Estimated by a model fitted to DFT

When Pm-3n Mo3Ge(110) on R-3m SrCN2(11-20) is calculated with ML-predicted r2SCAN+rVV10 (remark: this method failed a lab check: work of separation), the work of separation per unit area is 1.32 J/m^2.
We ran ML-predicted r2SCAN+rVV10 on the fcc Au (100)/orthorhombic Ag2SO4 (111) interface (remark: this method failed a lab check: work of separation) and found that its work of separation per unit area is 1.22 J/m^2.
When the orthorhombic SrSn (010)/tetragonal K2PdCl4 (100) interface is calculated with ML-predicted r2SCAN+rVV10 (remark: this method failed a lab check: work of separation), the work of separation per unit area is 0.86 J/m^2.
We ran ML-predicted r2SCAN+rVV10 on I4/mmm Gd2BiO2(001) on P-3m1 Nd2O2Se(01-11) (remark: this method failed a lab check: work of separation) and found that its work of separation per unit area is 1.63 J/m^2.
We ran ML-predicted r2SCAN+rVV10 on the rhombohedral Bi3Se4 (0001)/rhombohedral RbNdS2 (0001) interface (remark: this method failed a lab check: work of separation) and found that its work of separation per unit area is 0.25 J/m^2.
When the tetragonal CoPt (001)/rhombohedral KPrS2 (10-14) interface is calculated with ML-predicted r2SCAN+rVV10 (remark: this method failed a lab check: work of separation), the work of separation per unit area is 1.51 J/m^2.
When the cubic LaS (100)/monoclinic MoO2 (010) interface is calculated with ML-predicted r2SCAN+rVV10, the work of separation per unit area is 2.06 J/m^2.
We ran ML-predicted r2SCAN+rVV10 on Fm-3m Pd(100) on Fm-3m YSb(100) and found that its work of separation per unit area is 2.91 J/m^2.
When the orthorhombic Ni3B (001)/cubic C (111) interface is calculated with ML-predicted r2SCAN+rVV10 (remark: this method failed a lab check: work of separation), the work of separation per unit area is 5.32 J/m^2.
When the monoclinic Co2Al9 (001)/monoclinic CoGe (110) interface is calculated with ML-predicted r2SCAN+rVV10, the work of separation per unit area is 3.58 J/m^2.
We ran ML-predicted r2SCAN+rVV10 on the hexagonal Zr (0001)/cubic KZnF3 (110) interface (remark: this method failed a lab check: work of separation) and found that its work of separation per unit area is 2.29 J/m^2.
When the trigonal V6C5 (0001)/rhombohedral Bi2Te3 (0001) interface is calculated with ML-predicted r2SCAN+rVV10 (remark: this method failed a lab check: work of separation), the work of separation per unit area is 1.14 J/m^2.